Caption: Cs4CoCl6 unit cell. ML-estimated electronic permittivity: 2.6.